Estimates for ideal, clean interfaces

With ML-r2SCAN+rVV10, we obtain for Ag<sub>2</sub>BaS<sub>2</sub>(0001) on a Bi<sub>2</sub>Te<sub>3</sub>(0001) substrate an ideal work of separation of 0.5 J/m2.